Pt$_4$YCa$_3$ (R3m, no. 160) by ML-r²SCAN → shear modulus μ 34.1 GPa
Er2SnSe4 (Fd-3m) by ML-r2SCAN and r2SCAN+rVV10 → high-frequency relative permittivity 7.95